Estimates, from a fitted model

Columns: ML-estimated enthalpy of formation [eV atom⁻¹]; ML-estimated shear modulus G [GPa]; ML-estimated temperature of fusion [K]
CsLaF4 = -3.98, 20, 1226
K3GaO3 = -1.91, 18, 1182
CsSrH3 = -0.48, 14, 979
Mn2Al = -0.20, 100, 1540
CeS0.0195Te1.9305 = -1.49, 28, 1747
NbAl1.33Cu0.67 = -0.43, 90, 1698
Ca3MoO6 = -2.94, 60, 2280
SePd3 = -0.19, 32, 1122